Estimated by a model fitted to DFT

## Fd-3m LaNi2(100) on Fd-3m MgSc2S4(100)
estimated r2SCAN+rVV10 results
remark: this method failed a lab check: work of separation
work of separation: 1.98 J/m²

## orthorhombic ZrGe2 (010) on rhombohedral BaTiF6 (10-10)
estimated r2SCAN+rVV10 results
remark: this method failed a lab check: work of separation
work of separation: 0.91 J/m²

## bcc Ra (110) on orthorhombic VB (010)
estimated r2SCAN+rVV10 results
work of separation: 1.89 J/m²

## rhombohedral InF3 (01-12) on perovskite LaRhO3 (001)
estimated r2SCAN+rVV10 results
work of separation: 1.78 J/m²

## body-centered tetragonal In (110) on rhombohedral Ni3S2 (01-12)
estimated r2SCAN+rVV10 results
work of separation: 2.05 J/m²

## fcc Pb (111) on TiO2 (101) [P4_2/mnm]
estimated r2SCAN+rVV10 results
remark: this method failed a lab check: work of separation
work of separation: 0.52 J/m²

## TiSi2 (001) [Fddd] on hexagonal PbI2 (0001)
estimated r2SCAN+rVV10 results
remark: this method failed a lab check: work of separation
work of separation: 0.58 J/m²

## cubic YPt3 (100) on cubic Ti2C (100)
estimated r2SCAN+rVV10 results
work of separation: 4.13 J/m²

## cubic BaNbO3 (100) on cubic BaMoO3 (110)
estimated r2SCAN+rVV10 results
work of separation: 1.72 J/m²

## tetragonal BaNb7O9 (001) on cubic SrTl (110)
estimated r2SCAN+rVV10 results
work of separation: 1.4 J/m²

## cubic Ti2C (100) on cation-ordered rock-salt Li3NbO4 (100)
estimated r2SCAN+rVV10 results
remark: this method failed a lab check: work of separation
work of separation: 2.54 J/m²

## orthorhombic FeAl6 (001) on fcc Ag (111)
estimated r2SCAN+rVV10 results
work of separation: 2.17 J/m²